ML-DFT (r2SCAN) predicts that ZrTiIr3 in C2/m has a Debye temperature of 345 K.
ML-DFT (r2SCAN) predicts that monoclinic Ta₃Ir₁₂Ge₂ in P2₁/m has a Debye temperature of 367 K.
ML-DFT (r2SCAN) gives tetragonal Ce₄Ga₃O₁₀ in I4/mmm a Debye temperature of 484 K.
ML-DFT (r2SCAN) gives orthorhombic Mg₂InTaN₄ in Pmn2₁ a Debye temperature of 446 K.
ML-r2SCAN+U predicts that cubic Zn₇O₁₂ in Im3̄ has a Debye temperature of 467 K.
ML-DFT (r2SCAN) gives hexagonal Y₂PdB₆ in P6/mmm a Debye temperature of 739 K.
ML-DFT (r2SCAN) gives orthorhombic Ag₂SbAsS₄ in Imma a Debye temperature of 255 K.
ML-DFT (r2SCAN) predicts that Sr2As3Ge in Pmm2 has a Debye temperature of 209 K.
ML-DFT (r2SCAN) predicts that monoclinic Ga₃Zr₄ in C2/m has a Debye temperature of 390 K.
ML-DFT (r2SCAN) predicts that monoclinic Ga₃OsC₄ in C2/m has a Debye temperature of 500 K.
ML-DFT (r2SCAN) predicts that tetragonal Zr₃PdRh in I4mm has a Debye temperature of 293 K.
ML-r2SCAN+rVV10 gives orthorhombic ordered Sr₀.₅Ca₃.₅BiSb₂ in Pmmm a Debye temperature of 226 K.
ML-DFT (r2SCAN) predicts that cubic YbRuPtNi in F4̄3m has a Debye temperature of 286 K.
ML-r2SCAN+rVV10 gives monoclinic BaScAlTe₄ in P2₁/m a Debye temperature of 181 K.
ML-r2SCAN+U predicts that monoclinic Mn₃Cr(PO₄)₄ in Pm has a Debye temperature of 558 K.
ML-DFT (r2SCAN) predicts that SmBS3 in Pna21 has a Debye temperature of 308 K.
ML-DFT (r2SCAN) gives Y2Fe2Ge2C in C2/m a Debye temperature of 412 K.
ML-DFT (r2SCAN) gives trigonal Hf₉Nb₂Cu₃SN₉ in P3m1 a Debye temperature of 445 K.
ML-r2SCAN+U predicts that cubic LiMg₆ScO₈ in Fm3̄m has a Debye temperature of 895 K.
ML-DFT (r2SCAN) gives orthorhombic SrPd₃O₆ in Cmmm a Debye temperature of 440 K.
ML-r2SCAN+rVV10 gives tetragonal Nd₃Ta₂VTe₁₀ in I4/mmm a Debye temperature of 208 K.
ML-DFT (r2SCAN) gives Ag7Sr in Fm-3m a Debye temperature of 188 K.
ML-DFT (r2SCAN) predicts that Ta2Ga13ReAu3 in P63/m has a Debye temperature of 267 K.
ML-DFT (r2SCAN) predicts that Sc2AgZn4Al3 in P-4m2 has a Debye temperature of 362 K.
ML-DFT (r2SCAN) predicts that tetragonal YCu₁₃ in P4/nmm has a Debye temperature of 326 K.
ML-DFT (r2SCAN) gives cubic LaFe₇ in Fm3̄m a Debye temperature of 288 K.
ML-DFT (r2SCAN) predicts that triclinic Sc₁₇AlCo₃Pt₉ in P1̄ has a Debye temperature of 280 K.
ML-DFT (r2SCAN) gives orthorhombic HoIrSi in Pnma a Debye temperature of 334 K.
ML-r2SCAN+rVV10 predicts that Sr3SbN in P63/mmc has a Debye temperature of 226 K.
ML-r2SCAN+U gives monoclinic Ca₂AlVO₆ in P2₁/c a Debye temperature of 802 K.
ML-DFT (r2SCAN) predicts that tetragonal RuLa in I4₁/amd has a Debye temperature of 168 K.
ML-DFT (r2SCAN) predicts that ZnHfN2 in I41/amd has a Debye temperature of 484 K.